Estimates, from a fitted model

For each compound: ML-estimated enthalpy of formation [eV/atom]; ML-estimated Debye temperature [kelvins]; ML-estimated volume per atom [Å³ per atom]
Ta5Ir3 is -0.45 279 16.5
O4Zr is -2.25 480 12.1
Ni2Ga is -0.36 364 11.6
Sr2Br2O is -2.77 204 27
Na2Zr6O13 is -3.52 520 12.5
Gd1.2Ce1.8InO0.87 is -1.45 216 25
Fe1.76Ti0.24O3 is -1.93 575 10.4
Rb6Mn3I2Cl16 is -1.64 169 29